Estimates from a network trained on simulations for materials that may not exist (not calculations):

ML-r2SCAN with HSE06 band edges gives F at the Se position (F_Se) in AgCuZrSe₃ (P2₁/m) (optimal growth conditions for forming the defect) (remark: further charges may be stable) a defect formation energy at the valence band maximum (q = -1) of 2.9 eV.